Estimates from a network trained on simulations for known or invented materials:

ML-r2SCAN predicts that monoclinic gadolinium molybdate (T = 300 K) has a cutoff frequency for 50% of the phonon heat transport of 46.6 cm⁻¹.